| Formula | Method | Shortest distance across [Å] |
|---|---|---|
| Mg2Ge(110) on top of NaErS2(0001) | ML-r2SCAN+rVV10 | 2.85 |
| Tl(10-10) on top of WS2(0001) | ML-r2SCAN+rVV10 | 3.14 |
| FeRh(110) on top of β-W(110) | ML-r2SCAN+rVV10 | 2.47 |
| Pt2Si(100) on top of TlAlF4(001) | ML-r2SCAN+rVV10 | 3.09 |
| Fm-3m PbSe(100) on Pa-3 RuTe2(100) | ML-r2SCAN+rVV10 | 2.89 |
| P6/mmm NbB2(0001) on R-3m GeSb2Te4(0001) | ML-r2SCAN+rVV10 | 2.73 |
| BaAg2(011) on top of PaIr3(110) | ML-r2SCAN+rVV10 | 2.72 |
| cubic GeTe(100) on top of ilmenite-type CaSnO3(10-14), coincidence cell 2 | ML-r2SCAN+rVV10 | 1.89 |
| ZrRu(110) on top of ScTaO4(010) | ML-r2SCAN+rVV10 | 2.16 |
| Amm2 BaTiO3(100) on Pnma CaH2(100) | ML-r2SCAN+rVV10 | 1.83 |
| Co2MnSi(110) on top of cubic CdSe(110) | ML-r2SCAN+rVV10 | 2.41 |
| Cu2HgGeS4(001) on top of Tl(10-10) | ML-r2SCAN+rVV10 | 2.64 |
| ZnSnSb2(110) on top of ThOS(001) | ML-r2SCAN+rVV10 | 2.60 |
| BiOBr(001) on top of CsHgF3(100) | ML-r2SCAN+rVV10 | 2.95 |
| monoclinic ZrO2(110) on top of V3S(110) | ML-r2SCAN+rVV10 | 1.91 |
| P42/mnm TaO2(110) on Pm-3m MgPd(100) | ML-r2SCAN+rVV10 | 1.99 |